# Properties predicted by machine learning for possibly hypothetical materials (not first-principles results)

[ML-DFT-r2SCAN] La2Mo4O15 (space group No. 14), (0 0 1) slab, from the bulk band edges: E_vac − E_VBM = 8.57 eV
[ML-DFT-HSE06] CaNb2O6 (space group No. 60), (1 0 0) slab, from the bulk band edges: E_vac − E_VBM = 5.31 eV
[ML-DFT-r2SCAN] Mn2VS3 (space group R-3m), (0001) surface, from the bulk band edges: E_vac − E_VBM = 5.61 eV
[ML-r2SCAN+U] Mg4MnTiO8 (space group No. 10), (0 0 1) slab, from the bulk band edges: E_vac − E_VBM = 6.76 eV
[ML-r2SCAN+rVV10] AgIn2AsS2 (space group No. 119), (1 1 6) slab, from the bulk band edges: E_vac − E_VBM = 5.38 eV
[ML-DFT-HSE06] AlP (space group No. 186), (21-30) slab, from the bulk band edges: E_vac − E_VBM = 6.13 eV
[ML-DFT-HSE06] RbNbO3 (space group No. 99), (1 1 0) slab, from the bulk band edges: E_vac − E_VBM = 7.16 eV
[ML-DFT-r2SCAN] CsSmP4O12 (space group No. 15), (3 1 0) slab, from the bulk band edges (remark: 4f levels left out): E_vac − E_VBM = 8.29 eV
[ML-DFT-HSE06] Cu2MgGeO4 (space group No. 10), (1 1 3) slab, from the bulk band edges: E_vac − E_VBM = 5.52 eV
[ML-DFT-HSE06] BaPb2Se3 (space group No. 71), (1 0 0) slab, from the bulk band edges: E_vac − E_VBM = 4.72 eV
[ML-DFT-r2SCAN] ZnGa2Se4 (space group No. 227), (1 0 0) slab, from the bulk band edges: E_vac − E_VBM = 6.01 eV
[ML-r2SCAN+rVV10] Sr5SnS6 (space group No. 12), (1 0 -1) slab, from the bulk band edges: E_vac − E_VBM = 4.30 eV
[ML-DFT-r2SCAN] Y7Sc4AlN12 (space group No. 6), (0 1 0) slab, from the bulk band edges: E_vac − E_VBM = 3.15 eV
[ML-DFT-HSE06] MgTe (space group F-43m), (100) surface, from the bulk band edges: E_vac − E_VBM = 7.19 eV
[ML-DFT-HSE06] SrSiN2 (space group No. 166), (10-14) slab, from the bulk band edges: E_vac − E_VBM = 3.46 eV
[ML-r2SCAN+rVV10] SrAgP (space group No. 194), (10-12) slab, from the bulk band edges: E_vac − E_VBM = 2.97 eV
[ML-DFT-r2SCAN] Ag4Fe2O5 (space group No. 52), (1 0 0) slab, from the bulk band edges: E_vac − E_VBM = 5.40 eV
[ML-DFT-HSE06] Rb3ReO5 (space group No. 147), (10-12) slab, from the bulk band edges: E_vac − E_VBM = 5.17 eV
[ML-DFT-HSE06] ZrTa3O6 (space group No. 148), (10-11) slab, from the bulk band edges: E_vac − E_VBM = 4.44 eV
[ML-DFT-HSE06] CsHg2Br5 (space group No. 11), (1 0 0) slab, from the bulk band edges: E_vac − E_VBM = 6.94 eV
[ML-DFT-r2SCAN] MgGeSb2 (space group No. 122), (1 0 0) slab, from the bulk band edges: E_vac − E_VBM = 4.72 eV
[ML-DFT-r2SCAN] KCuZr2F11 (space group P-1), (001) surface, from the bulk band edges: E_vac − E_VBM = 7.38 eV
[ML-DFT-r2SCAN] Ag2GaAlO4 (space group No. 10), (1 0 -2) slab, from the bulk band edges: E_vac − E_VBM = 5.27 eV
[ML-DFT-HSE06] BaZnOS (space group No. 63), (0 0 1) slab, from the bulk band edges: E_vac − E_VBM = 4.61 eV